Neural-network predictions for known or invented materials (not simulated directly).

Calculations on the (0 1 0) surface plane of Au7 Cs3 (Cmmm) with ML-r2SCAN+rVV10 yield a surface energy of 0.50 J/m2.
Calculations on the (20-25) surface plane of Cs1 Mo2 O14 Sb3 (R-3m) with ML-r²SCAN yield a surface energy of 0.85 J/m2.
Calculations on the (1 1 2) surface plane of Au2 P1 Sr1 (I-4m2) with ML-r²SCAN yield a surface energy of 0.59 J/m2.
With ML-r²SCAN, we obtain for the (1 0 3) surface plane of Pd7 Sn2 Y1 (I4/mmm) a surface energy of 1.31 J/m2.
With ML-GGA-PBEsol, we obtain for the (10-12) surface plane of Li5 V4 (P6_3/mmc) a surface energy of 0.97 J/m2.
Calculations on the (10-11) surface plane of Au8 Pt12 Ru15 (P3m1) with ML-r²SCAN yield a surface energy of 1.88 J/m2.
With ML-r2SCAN+rVV10, we obtain for the (10-12) surface of CaAl2 (P63/mmc) a surface energy of 1.10 J/m2.
With ML-r2SCAN+rVV10, we obtain for the (11-22) surface plane of C2 Cl1 Th3 (P6_3/mmc) a surface energy of 1.27 J/m2.
With ML-r²SCAN, we obtain for the (1 1 1) surface plane of Co1 H6 Mn2 (Fm-3m) a surface energy of 0.70 J/m2.
With ML-r²SCAN, we obtain for the (0 0 1) surface plane of B2 C3 Th3 (P2/m) a surface energy of 1.23 J/m2.
With ML-r²SCAN, we obtain for the (0 2 1) surface plane of As4 Co3 Gd2 Sr2 W1 (Pmn2_1) a surface energy of 1.02 J/m2.
Calculations on the (010) surface of NpP2IO8 (Cmce) with ML-r²SCAN yield a surface energy of 0.29 J/m2.